Read every value below as a machine-learned estimate of what the stated method would give, not as a calculation or measurement. Some random noise has been added.

Applied to a sulfur substitutional on oxygen complexed with vanadium in an interstitial position in alpha-quartz SiO2, estimated HSE06 gives the association energy (> 0 is attractive) for neutral pair from neutral constituents as 0.2 eV.
This section concerns N on O's site next to interstitial O in ceria (CeO2) (Fm-3m), whose complex binding energy (neutral pair from neutral constituents, positive if bound) in estimated HSE06 is 1.50 eV.
The estimated HSE06 result for the incremental binding energy (separate cluster and interstitial minus the combined complex, all neutral) of a vacancy whose nearest neighbours include four Sb in Ge after capturing silver at an interstitial site is 2.09 eV.
Modelling the Ir (fcc)/Si(001) heterointerface hosting boron at an interstitial site (remark: an idealized interface) with estimated r2SCAN, one finds that the segregation energy (energy change on moving the dopant from inside the semiconductor to its most stable interface site) is -3.87 eV.
The estimated HSE06 data give the pairing energy (isolated neutral defects minus neutral pair, positive if bound) for the nearest-neighbour pair of beryllium at a site normally held by W and nitrogen on the S sublattice in 1L WS₂ as 1.2 eV.
This section concerns the interface between Pb(001) and Ti-terminated Ti₂AlC(0001) containing magnesium impurities at 1.3e15 cm⁻² (remark: not checked against measurements), whose relaxed separation energy per unit area in estimated r2SCAN is about 1.3 J m-2.
We consider an interface between BaGe₆ and Si(001) containing an interstitial fluorine atom (remark: an idealized interface), for which the estimated r2SCAN bulk-to-interface segregation energy is about -2.9 eV.
As for F on O's site next to Pd on Sc's site in cubic Sc2O3 (Ia-3), the E<sub>b</sub> (positive = bound) for neutral pair from neutral constituents with estimated HSE06 comes out at about 1.7 eV.
Going by estimated r2SCAN, the interface segregation energy (lowest-energy interface site minus semiconductor bulk site) for the Cu_i defect placed at the Sc-on-SiGe(001) interface (remark: an idealized interface) should be about -0.91 eV.
In this work, the E_bind for neutral pair from neutral constituents (> 0 is attractive) for Nb replacing Si neighboring Cr replacing Si in 4H-SiC at the estimated HSE06 level is 2.6 eV.
Entry for an extra sulfur atom between lattice sites bound to a complex of one vacancy and three P on adjoining lattice sites in Si: estimated HSE06 attachment energy (one extra neutral interstitial joining a neutral cluster, positive if bound) = 2.4 eV.
Result for a complex of substitutional Ba on the W site and substitutional Li on the W site in 2H-WSe2, estimated HSE06 level, pair binding energy (neutral defects, positive = bound): 1.0 eV.
The estimated r2SCAN result for the solute segregation energy (energy with the dopant at its preferred interface site less that with it in the semiconductor) of nitrogen at an interstitial site at the BaSi₆/Si(001) interface (remark: an idealized interface) is -2.7 eV.
Modelling interstitial oxygen bound to a dopant-vacancy complex of composition Ga2V in diamond-cubic germanium with estimated HSE06, one finds that the neutral-interstitial binding energy is about 2.32 eV.
The predicted binding energy (positive if they attract) (between neutral defects) for a defect pair of an Au interstitial and substitutional Ru in diamond cubic silicon (Fd-3m), using estimated HSE06, is 1.8 eV.
